Formula; Space group; Case; Functional; Remark; Result
Ge₂B₂O₅; P2₁/c; (100) facet, from the bulk band edges; ML-HSE06; -; ionization potential 6.39 eV
K2Li2PuTe4; C2/m; -; ML-r2SCAN+rVV10; -; hole mass 1.29 m_e
Y₄Si₂Ge₂Pb₂W₃; P4mm; (001) facet; ML-r2SCAN; -; surface energy 0.33 J/m²
Sc in the Ru matrix (T = 550 K); -; -; ML-r2SCAN; -; free energy of segregation to grain boundaries -0.57 eV
SnGaAu₂Sr; P4/nmm; (001) facet; ML-r2SCAN; -; surface energy 0.90 J/m²
GaAgPdSc; F4̄3m; -; ML-r2SCAN; -; plasma frequency 5.20 eV
Al₁₆La₄Sb₁₅As₅; P3̄m1; -; ML-HSE06 with spin-orbit coupling where it matters, over all directions; -; mean electron effective mass 0.43 electron masses
interface of PbHfO₃ with AgNbO₃ on SrZr₀.₇₅Ti₀.₂₅O₃(001); -; -; an ML model of a dielectric-dependent hybrid with spin–orbit coupling; this method failed a lab check; electron barrier from the first layer into the second -1.08 eV
FeCo₂Si contact on Si(100), with S segregation; -; -; ML-r2SCAN; -; interface energy 1.96 J/m²
AlScLa₂O₆; P2₁/c; magnesium atom occupying a scandium lattice site, in the growth limit that most favours this defect; ML-r2SCAN with HSE06 band edges; further charges may be stable; formation energy with Fermi level in mid gap -1.09 eV
Sc4CoNi2; R-3m; (01-15) surface; ML-r2SCAN; -; work function 3.32 eV
LaBaBO₄; P2₁/m; -; ML-r2SCAN; -; mean electron effective mass 1.69 electron masses